Ga5Zn2Ti5 [C2/m] by ML-r2SCAN (remark: without LO-TO splitting) → top zone-centre optical mode 301 1/cm
Au2Ge5 [Pmmm] by ML-LDA → shear modulus μ 26.4 GPa
silver gallium telluride [P3m1] by ML-HSE06 → predicted band gap 0.00 eV
β-(AlxGa1−x)2O3 (x = 0.25)/β-Al1.25In0.25Ga0.5O3 interface, coherently strained to (010)-oriented β-Al0.25Ga1.75O3 by an ML model of a dielectric-dependent hybrid with spin–orbit coupling (remark: this method failed a lab check) → VBM of β-Al0.5Ga1.5O3 relative to β-Al1.25In0.25Ga0.5O3 0.21 eV
β-In0.5Ga1.5O3/β-Al0.75Ga1.25O3 on β-Lu2O3(−201) by an ML model of a dielectric-dependent hybrid with spin–orbit coupling (remark: this method failed a lab check) → VBM of β-In0.5Ga1.5O3 relative to β-Al0.75Ga1.25O3 0.20 eV
GaNaAs4O12 [P3] by ML-r²SCAN+rVV10 → predicted band gap 2.82 eV
OsLaSr2O6 [P2_1/c] by ML-r2SCAN → effective mass of holes 3.4 m0
Mn2MoSi [R3m] by ML-r2SCAN → formation energy -0.17 eV/atom
BiHf2O8As [I-42m] by ML-r2SCAN → formation energy -2.55 eV/atom
amorphous yttrium silicon aluminum lanthanum oxide (Si/(Y+Si+Al+La) = 0.26, Al/(Y+Si+Al+La) = 0.25, La/(Y+Si+Al+La) = 0.19) by ML-r²SCAN+rVV10 (remark: a learned potential made the glass) → elastic modulus (E) 96 GPa
CoYB2 [Amm2] by ML-r2SCAN → bulk resistivity at room temperature 54 μΩ-cm
Ce3Al [P63/mmc], neutral Ce vacancy, Ce-rich by ML-r2SCAN → ΔE_f 1.46 eV